Formula & Space group & Case & Theory & Remark & Result \\
\hline
Na$_2$MgGeO$_4$ & Pc & at 300 K & ML-r2SCAN & - & lattice thermal conductivity κ$_{pure}$ of isotopically pure material 8.0 W/(m·K) \\
Cs$_4$BaP & P4/nmm & Ba–Cs exchange defect, charge: 0 & ML-r2SCAN & - & swap energy ΔE$_{swap}$ for two nearby atoms 0.18 eV \\
Rb$_2$Hf$_3$O$_6$(O$_2$) & P2$_1$/m & - & ML-r²SCAN0 & without LO-TO splitting & maximum zone-center phonon frequency (no LO-TO splitting) 1001 1/cm \\
ThB$_2$C$_2$ & P4/mbm & - & ML-r2SCAN & - & formation enthalpy -0.50 eV per atom \\
Sr$_3$Mg$_7$Ca$_4$ & C2/m & - & ML-r2SCAN & - & estimated energy gap 0.00 eV \\
MoTaSi$_2$ & R$\bar{3}$m & neutral Mo vacancy, Mo-rich & ML-r2SCAN & - & formation enthalpy 1.36 eV \\
CePd2Al3 & P6/mmm & - & ML-r2SCAN & - & bulk modulus B$_0$ 115 GPa \\
Nb$_2$MnCoGa$_2$ & Pc & - & ML-r2SCAN & - & estimated energy gap 0.00 eV \\
HgGa$_4$P$_4$Se & R3m & neutral Hg vacancy, Hg-rich & ML-r²SCAN+rVV10 & - & formation enthalpy 0.98 eV \\
aluminum antimonide(11$\bar{2}$0) slab & P6$_3$mc & - & ML-r²SCAN+rVV10 & - & ionization potential 5.12 eV \\
U$_3$Ni$_3$Sb$_4$ & I$\bar{4}$3d & - & ML-HSE06 & - & estimated energy gap 0.45 eV \\
junction between β-Ga$_{1.75}$Al$_{0.25}$O$_3$ and β-Al$_{0.25}$In$_{0.5}$Ga$_{1.25}$O$_3$, coherently strained to (010)-oriented β-Al$_{1.5}$Ga$_{0.5}$O$_3$ & - & - & an ML model of a dielectric-dependent hybrid + SOC & this method failed a lab check & conduction band lineup (β-Al$_{0.25}$In$_{0.5}$Ga$_{1.25}$O$_3$ measured from β-Al$_{0.25}$Ga$_{1.75}$O$_3$) -0.68 eV \\
Al12FeCoGe2Ir2 & P-31c & - & ML-r²SCAN+U & - & modulus of elasticity in shear 69 GPa \\
Al–Si–O glass (38.6 at.% Al, 1.2 at.% Si and 60.2 at.% O) & - & - & ML-r²SCAN+rVV10 & a learned potential made the glass & E-modulus 162 GPa \\
Mn$_2$Zn$_3$Cu$_2$Ag$_4$Au$_3$(041) slab & Cmmm & - & ML-r2SCAN & - & vacuum work function 4.38 eV \\
bcc tantalum & - & Ti as a dilute alloying solute & ML-r2SCAN & - & ΔH$_{sol}$ (elemental solute reference) 0.30 eV \\